crystal	theory	remark	result
a-Te-Si-As (21 at.% Si and 11 at.% As, balance Te)	ML-HSE	a learned potential made the glass	estimated bandgap energy with band tails omitted 1.6 eV
amorphous strontium aluminum silicon oxide (Sr0.51Al0.38Si0.11O1.3)	ML-r²SCAN	a learned potential made the glass	estimated bandgap energy with band tails included 3.7 eV
amorphous Al54Ga46 oxynitride with 36% N	ML-HSE	a learned potential made the glass	estimated bandgap energy with band tails included 3.5 eV
a-LaSiON (19.4 at.% La, 19.4 at.% Si, 48.4 at.% O and 12.9 at.% N)	ML-HSE	a learned potential made the glass	estimated bandgap energy with band tails included 4.4 eV
amorphous silicon strontium oxide (Si0.59Sr0.41O1.59)	ML-HSE	a learned potential made the glass	estimated bandgap energy with band tails included 5.4 eV
amorphous titanium silicon strontium oxide (Ti0.61Si0.21Sr0.18O1.82)	ML-r²SCAN	a learned potential made the glass	estimated bandgap energy with band tails included 3.1 eV
amorphous As60Se35Te5	ML-HSE	a learned potential made the glass	estimated bandgap energy with band tails omitted 1.9 eV
a-S-Si (9 at.% Si, balance S)	ML-HSE	a learned potential made the glass	estimated bandgap energy with band tails omitted 3.4 eV
a-SiYSrON (20.4 at.% Si, 11.5 at.% Y, 10.6 at.% Sr, 35.7 at.% O and 21.9 at.% N)	ML-HSE	a learned potential made the glass	estimated bandgap energy with band tails included 4.0 eV
amorphous aluminum lanthanum silicon oxide (Al0.7La0.24Si0.06O1.53)	ML-r²SCAN	a learned potential made the glass	estimated bandgap energy with band tails included 4.2 eV
a-S-Ge-Si-As (10 at.% Ge, 9 at.% Si and 7 at.% As, balance S)	ML-r2SCAN+D3	a learned potential made the glass	estimated bandgap energy with band tails omitted 2.5 eV
a-Te-Sb (13 at.% Sb, balance Te)	ML-HSE	a learned potential made the glass	estimated bandgap energy with band tails omitted 1.1 eV
a-SiAlON (34.3 at.% Si, 2.6 at.% Al, 44.2 at.% O and 18.9 at.% N)	ML-r²SCAN	a learned potential made the glass	estimated bandgap energy with band tails included 3.9 eV
amorphous As13Ga11Ge7Se34Te35	ML-r2SCAN+D3	a learned potential made the glass	estimated bandgap energy with band tails omitted 1.2 eV
a-SiScAlON (21.2 at.% Si, 11 at.% Sc, 4.4 at.% Al, 59.7 at.% O and 3.8 at.% N)	ML-r²SCAN	a learned potential made the glass	estimated bandgap energy with band tails included 3.8 eV
a-TaTeAlON (19.9 at.% Ta, 7.6 at.% Te, 5.6 at.% Al, 53.5 at.% O and 13.4 at.% N)	ML-HSE	a learned potential made the glass	estimated bandgap energy with band tails included 3.4 eV
a-GeScON (35.2 at.% Ge, 1.9 at.% Sc, 42.8 at.% O and 20.2 at.% N)	ML-r²SCAN	a learned potential made the glass	estimated bandgap energy with band tails included 2.6 eV
amorphous Sb15Ga6Se79	ML-HSE	a learned potential made the glass	estimated bandgap energy with band tails omitted 1.6 eV
a-S-As-Si-Ga (17 at.% As, 16 at.% Si and 5 at.% Ga, balance S)	ML-r2SCAN+D3	a learned potential made the glass	estimated bandgap energy with band tails omitted 2.4 eV
a-SiTiYON (19.3 at.% Si, 12.7 at.% Ti, 4.4 at.% Y, 49.6 at.% O and 14 at.% N)	ML-r²SCAN	a learned potential made the glass	estimated bandgap energy with band tails included 2.3 eV
amorphous lanthanum silicon yttrium oxide (La0.69Si0.19Y0.12O1.595)	ML-r²SCAN	a learned potential made the glass	estimated bandgap energy with band tails included 4.1 eV
a-SiTaScON (28 at.% Si, 3.4 at.% Ta, 2.7 at.% Sc, 59.9 at.% O and 5.9 at.% N)	ML-r²SCAN	a learned potential made the glass	estimated bandgap energy with band tails included 3.4 eV
a-Se-Ge-Si-Ga (26 at.% Ge, 20 at.% Si and 6 at.% Ga, balance Se)	ML-r2SCAN+D3	a learned potential made the glass	estimated bandgap energy with band tails omitted 1.6 eV
amorphous As30Sb13Ge5S52	ML-r2SCAN+D3	a learned potential made the glass	estimated bandgap energy with band tails omitted 1.9 eV
amorphous Sb19Si4S66Te11	ML-HSE	a learned potential made the glass	estimated bandgap energy with band tails omitted 1.9 eV
a-TaSiYON (18.3 at.% Ta, 9.7 at.% Si, 7.9 at.% Y, 38.5 at.% O and 25.7 at.% N)	ML-r²SCAN	a learned potential made the glass	estimated bandgap energy with band tails included 2.7 eV
a-Se-Te-Ge-Al (30 at.% Te, 24 at.% Ge and 6 at.% Al, balance Se)	ML-r2SCAN+D3	a learned potential made the glass	estimated bandgap energy with band tails omitted 1.3 eV
a-GeLaON (30.2 at.% Ge, 6.6 at.% La, 48.6 at.% O and 14.5 at.% N)	ML-HSE	a learned potential made the glass	estimated bandgap energy with band tails included 3.8 eV
amorphous Si60Sr20Al13Ti7 oxide	ML-r²SCAN	a learned potential made the glass	estimated bandgap energy with band tails included 3.5 eV
amorphous As57Ta43 oxynitride with 36% N	ML-HSE	a learned potential made the glass	estimated bandgap energy with band tails included 3.0 eV
amorphous Sb36Ge11Se33S20	ML-r2SCAN+D3	a learned potential made the glass	estimated bandgap energy with band tails omitted 1.5 eV
a-Si-Al-La-O (cation ratio Si:Al:La = 76:20:4)	ML-r²SCAN	a learned potential made the glass	estimated bandgap energy with band tails included 4.6 eV